- BaInF5 in C2/c, Ba on In's site: ML-HSE (remark: further charges may be stable) transition level above valence band (0/-1) 1.8 eV
- As1 Li3 O4 in Pmn2₁, #31, vacancy on the lithium sublattice (V(Li)): ML-r²SCAN with HSE06 band edges (remark: further charges may be stable) transition level above valence band (0/-1) 1.9 eV
- O12 W3 Y2 in Pbcn, #60, magnesium dopant on an yttrium site (Mg(Y)): ML-r²SCAN with HSE06 band edges (remark: further charges may be stable) transition level above valence band (0/-1) 1.6 eV
- Ge1 Sc2 Te4 in C2/m, #12, phosphorus dopant on a tellurium site (P(Te)): ML-r²SCAN+rVV10 with HSE06 band edges (remark: further charges may be stable) transition level above valence band (0/-1) 0.0 eV